Estimates, from a fitted model

Columns: ML-estimated compression modulus [GPa]; ML-estimated formation energy [eV/atom]; ML-estimated thermal conductivity κ [W/(m K)]; ML-estimated hardness [gigapascals]
PdCd4ZnS7 = 67, -0.67, 1.7, 2.0
orthorhombic PrSi0.6Mo0.4 [Pnma] = 76, -0.56, 2.0, 4.8
tetragonal MgGa2Br8 [P42nm] = 12.2, -1.25, 0.72, 0.8
Mg2Cr2S5 = 74, -1.20, 2.4, 3.7
CoAlO3 = 237, -2.36, 11, 21
FeBa2H6 = 42.4, -0.53, 2.3, 3.3
V3Ge7 [Im-3m] = 128, -0.15, 7.0, 6.4
MnCdO3 = 192, -1.68, 3.3, 7.9